Estimates, from a fitted model

For each compound: ML-estimated E_g [eV]; ML-estimated bulk modulus K [GPa]
Li6LuScP2O11 | 6.69 90
AgIn2PSe2 | 1.16 51
Ba5Er2O9(O2) | 3.68 100
ZnAgAsS3 | 2.12 39
Sn2H6Se | 3.41 9
O7Pt1.71Si0.29Yb2 | 2.58 200
H4CP0.06N1.94O | 5.97 11
RbSrVS4 | 1.99 23
Na3Y0.92Gd0.08Br6 | 4.84 16
TmTiO3F | 3.82 150
AgBaLaSe3 [Pnma] | 2.24 45
Mn0.81Zn0.19SnN2 | 1.61 150
Sm8Sc2S15 | 1.79 80
RuSi0.9Ge0.1 | 0.33 210
Ta2VFeTe2O13 | 2.38 68
Ag0.05Na0.95GdBr4 | 4.61 20